Approximate values from a learned model for possibly hypothetical materials (not calculations):

TaSb2 in P-3m1 was studied in ML-r²SCAN+rVV10, where its modulus of rigidity equals 37.8 GPa.